ML estimates for known or invented materials

NaSr2BiS in P4/nmm
functional: ML-HSE06
predicted bandgap: 0.75 eV

amorphous Ge₃P₂₆Te₇₁ (at.%)
functional: ML-r2SCAN+rVV10
remark: a learned potential made the glass
Young modulus: 20.1 GPa

Rb2Pb2AsP in P3m1, (20-21) surface
functional: ML-r2SCAN+rVV10
surface energy: 0.44 J/m²

Y₂RhAl₃ in P6₃/mmc, No. 194
functional: ML-r2SCAN
Drude plasma energy ħΩ_p: 2.71 eV

AgInCr₂O₈·2H₂O(101̄) surface in P1̄, No. 2
functional: ML-r2SCAN
ionization energy: 6.40 eV

SrAlP in Pnma
functional: ML-r2SCAN+rVV10
heat of formation: -0.94 eV atom⁻¹

YₓBi₁₋ₓScO₃ (x = 0.5)/SrₓPb₁₋ₓZrO₃ (x = 0.5), strained to Sr₀.₅Pb₀.₅HfO₃ (001)
functional: an ML model of a dielectric-dependent hybrid + SOC
remark: this method failed a lab check
valence band discontinuity ΔE_v (positive if higher in Y₀.₅Bi₀.₅ScO₃): -0.08 eV

amorphous ZrO₂–Al₂O₃ (78 mol% ZrO₂, 22 mol% Al₂O₃)
functional: ML-r2SCAN+rVV10
remark: a learned potential made the glass
formation energy: -3.52 eV atom⁻¹